Properties predicted by machine learning for possibly hypothetical materials (not first-principles results)

Tl3TcH8 (I-42m) by ML-r2SCAN -> hole mass 1.72 m_e
Ga$_2$GeTe (Pmn2$_1$) by ML-G0W0 with spin-orbit coupling -> estimated band gap 0.81 eV